Note: every value here is a machine-learned estimate of the named method's result; none was calculated or measured. Some random noise has been added.

The ML-estimated r2SCAN meta-GGA segregation energy (dopant energy at the best interface site minus that inside the semiconductor) for one Au atom in an interstitial position at an interface site in the ytterbium/silicon (111) stack (remark: an idealized interface) is about -3.9 eV.
For the platinum digermanide/silicon (100) heterointerface hosting substitutional Ga (remark: an idealized interface), the ML-estimated r2SCAN meta-GGA interfacial segregation energy is -0.8 eV.
Based on ML-estimated r2SCAN meta-GGA, the dopant segregation energy (positive if the dopant prefers the semiconductor interior to every interface site) for the WNi4/silicon (111) heterointerface hosting Sb substituting for Si (remark: an idealized interface) is estimated at about -1.0 eV.
Checked the ML-estimated r2SCAN meta-GGA segregation energy (energy change on moving the dopant from inside the semiconductor to its most stable interface site) for the LaIr5/silicon (111) heterointerface hosting the Ni interstitial (remark: an idealized interface) and got -1.6 eV.
ML-estimated r2SCAN meta-GGA predicts the dopant segregation energy for the osmium (hcp)/silicon (100) heterointerface hosting one Co atom in an interstitial position (remark: an idealized interface) to be -2.05 eV.
Method: ML-estimated r2SCAN meta-GGA; property: segregation energy (negative when the best interface site is more stable than a site inside the semiconductor); structure: the a-Sc0.8Y0.2O1.5/silicon (100) interface with interstitial S (remark: an idealized interface; a learned potential made the glass); value: about -2.43 eV.
The ML-estimated r2SCAN meta-GGA prediction for the interfacial segregation energy of one In atom in place of a host Si atom sitting between the VPt2 film and the silicon (110) surface (remark: an idealized interface) is about -1.71 eV.
Modelling F at an interstitial site at the interface between hafnium monosilicide and SiGe (110) (remark: an idealized interface) with ML-estimated r2SCAN meta-GGA, one finds that the segregation energy (minimum dopant energy over interface sites minus its energy within the semiconductor) is -1.3 eV.
ML-estimated r2SCAN meta-GGA | an interstitial Cr atom at the Ir2Si/silicon (111) interface (remark: an idealized interface) | best-site segregation energy (interface minus semiconductor interior) | about -1.90 eV
[ML-estimated r2SCAN meta-GGA] The interfacial dopant segregation energy for substitutional Sn at the silicon (111) face beneath a layer of titanium digermanide (remark: an idealized interface) is 0.17 eV.
Within ML-estimated r2SCAN meta-GGA, the interface segregation energy (referenced to the dopant inside the semiconductor, negative if the best interface site attracts it) for Sn occupying one Si site at the junction of iridium and SiGe (110) (remark: an idealized interface) comes to -0.6 eV.
Within ML-estimated r2SCAN meta-GGA, the segregation energy (best interface site versus semiconductor bulk, negative values favour pile-up) for an extra F atom between lattice sites at the buried interface of Ti2Ga3 (relaxed from COD 1522704)-covered silicon (111) (remark: an idealized interface) comes to -1.5 eV.
For substitutional Mg at the plane of contact between V3Ge (relaxed from COD 1538974) and silicon (111) (remark: an idealized interface), we find the ML-estimated r2SCAN meta-GGA solute segregation energy (energy with the dopant at its preferred interface site less that with it in the semiconductor) to be -2.84 eV.
Density functional theory with ML-estimated r2SCAN meta-GGA puts the minimum segregation energy (interface minus semiconductor interior, at the most favourable site) for the Au2Ga (relaxed from COD 1510410)/silicon (100) heterointerface hosting one Cu atom in an interstitial position (remark: an idealized interface) at -1.3 eV.
Using ML-estimated r2SCAN meta-GGA, we find that the best-site segregation energy for an interstitial Ta atom at an interface site in the platinum monogermanide/silicon (100) stack (remark: an idealized interface) is -2.29 eV.
We consider the Cl interstitial at the silicon (100) face beneath a layer of YGe (remark: an idealized interface), for which the ML-estimated r2SCAN meta-GGA segregation energy per atom (most stable interface position minus a position inside the semiconductor) is -3.0 eV.
